Task: estimate the ML-r2SCAN+rVV10 result for a stack of two ZnSnF4 monolayers (remark: this method failed a lab check).
Answer: W_sep 0.389 J/m²

Task: estimate the ML-r2SCAN with hybrid band edges result for an a-AlO1.09N0.27 gate dielectric on InGaAs2 (remark: a learned potential made the glass; this method failed a lab check).
Answer: electron barrier from InGaAs2 into Al1O1.09N0.27 2.72 eV

Q: What does ML-r2SCAN+rVV10 give for Mn at infinite dilution in hexagonal carbon (C) in P63/mmc?
A: The heat of solution ΔH_sol from the pure element is 5.04 eV.

Task: estimate the ML-r2SCAN result for monoclinic CoSi17N24 in Pm.
Answer: rigidity modulus 127 GPa

Task: estimate the ML-HSE06 result for antisite lithium on the niobium sublattice in rhombohedral lithium metaniobate (LiNbO3) in R3c (remark: further charges may be stable).
Answer: transition level ε(+/0) measured from the VBM 1.86 eV

Task: estimate the ML-r2SCAN+rVV10 result for single-layer MoS2 in contact with Pd(111).
Answer: unrelaxed W_sep 1.46 J/m²

Task: estimate the ML-r2SCAN result for the (110) surface of TaBeCo in Imma.
Answer: surface energy σ 2.97 J/m²

Q: What does ML-r2SCAN give for amorphous Al62Si21Sc17 oxynitride with 8% N (remark: a learned potential made the glass)?
A: The form. energy is -3.01 eV per atom.